A machine-learned model estimated all of the following values to approximate the stated functional; they are not calculations or measurements. Some random noise has been added.

When ZnGa2O4(001) covered first with C impurities at 5.8e14 cm⁻² and then with CuPd(110) (remark: this method failed a lab check: a work of adhesion's change between two substrates) is treated with estimated r2SCAN+rVV10, the relaxed interfacial work of separation is 0.99 J m⁻².
Next is an interface holding 3.3e14 atoms/cm² of F between Sn(100) and CoSi2(110) (remark: this method has passed no lab check, and failed one on pairs that react), where estimated r2SCAN+rVV10 puts the work of separation after relaxation at 1.3 J m⁻².
System: the Cr(110)/CaF2(111) interface after the addition of 0.44 ML of C (remark: this method failed a lab check: a work of adhesion's change between two substrates); functional: estimated r2SCAN+rVV10; relaxed interfacial work of separation: about 0.5 J m⁻².
Applied to Ru(0001)/Si-terminated La2SiO5(010) with 11.3 atoms/nm² of C between film and substrate (remark: not checked against measurements), estimated r2SCAN meta-GGA gives the work of separation as 0.69 J m⁻².
Estimated r2SCAN+rVV10 puts the relaxed film-substrate work of separation for the Rh(111)/MgO(110) stack with a sheet density of 1.2e15 B atoms per cm² between the layers (remark: this method failed a lab check: a work of adhesion's change between two substrates) at about 3.0 J m⁻².
At the estimated r2SCAN meta-GGA level, the impurity-modified work of separation for the W(110)/Al2SiO5(001) junction incorporating 0.56 ML of O (remark: not checked against measurements) is about 0.83 J m⁻².
With exchange and correlation described by estimated r2SCAN meta-GGA, the relaxed separation work for Pd(111) deposited over P at 2.6 atoms per nm² on RuO2(110) (remark: not checked against measurements) is 1.27 J m⁻².
When the Ir(001)/IrO2(110) stack with 7.5 atoms/nm² of N between the layers (remark: not checked against measurements) is treated with estimated r2SCAN meta-GGA, the relaxed interfacial work of separation is about 0.8 J m⁻².
We report the estimated r2SCAN meta-GGA relaxed work of adhesion for In(101) on Al-terminated Ta2AlC(0001) with H at a dose of 6.1e14 cm^-2 where the two meet (remark: not checked against measurements) as 0.79 J m⁻².
